Rough figures, taken from calculations and perturbed at random.

If approximate r²SCAN+rVV10 with HSE06 band edges is used for the RuO2(100)/hexagonal MoS2(0001) contact (remark: this method failed a lab check: a barrier's change between two metals on one substrate), the resulting n-type Schottky barrier is about 1.16 eV.
The approximate HSE06 number for the impurity transfer energy from bulk GaAs to bulk Al0.25Ga0.75As of Al- or Ga-site Be at the Al0.25Ga0.75As-on-GaAs(001) interface (1.56 × 10¹⁴ atoms per square centimeter) is 0.0 eV.
For the lowest calculated energy vs. the NN pair (charge +1, separation 3.64 Å) of an O–Ga defect pair (O_N–Ga_Al) in AlN, approximate r2SCAN yields 0.10 eV.
Density functional theory with approximate HSE06 puts the E_bind (EF at the CBM, positive if bound) for Ca on Zr's site next to Si on Zr's site in monoclinic ZrO2 (P21/c) (remark: some electrons of Ca_Zr–Si_Zr(-3) may be the host's own; some electrons of Si_Zr(-2) may be the host's own) at -0.24 eV.
With exchange and correlation described by approximate r²SCAN+rVV10, the reversible work per unit area to separate the interface into two free surfaces for NiAl(110)/C54-type TiSi2(111) (remark: this method failed its lab check) is 2.93 J m⁻².
The approximate r2SCAN value of the unrelaxed interfacial separation energy per unit area for Al2O3 covered by largely disordered LuNi (remark: a learned potential made the glass) is about 3.8 J m⁻².
For the energy barrier for migration within the (0 0 1) plane for B_i diffusion in WS2 (#194, bulk 2H, -1 charge state), the approximate HSE06 value is 1.1 eV.
Applied to a F–Al defect pair (F_O–Al_Zr) in ordered Hf0.5Zr0.5O2 (#7, ordered alloy), approximate HSE06 gives the (−1/−2) double acceptor level above the valence band as 4.9 eV.
[approximate HSE06] The energy barrier for three-dimensional migration for N migration by the interstitial mechanism in MgO (Fm-3m, rock-salt, charge +1, unpaired electrons: 2) is 2.4 eV.
The approximate r²SCAN+rVV10 with HSE06 band edges prediction for the CBO (WTeS relative to PtS2) of WTeS/PtS2 bilayer is -0.53 eV.
The short answer is that the approximate r²SCAN+rVV10 with HSE06 band edges VBO (InSe relative to Mo0.75W0.25Te2) for Mo0.75W0.25Te2 on InSe (remark: this method failed a lab check: barrier for holes) is -1.5 eV.
The approximate r²SCAN+rVV10 result for the work per unit area to separate the interface into two free surfaces of RbTmO2(10-14) with a Si(111) overlayer is about 1.79 J m⁻².
The approximate r²SCAN+rVV10 with HSE06 band edges prediction for the CBO (CdO relative to SiO2) of the CdO(100)/SiO2(100) (P4_12_12) heterointerface is -5.10 eV.
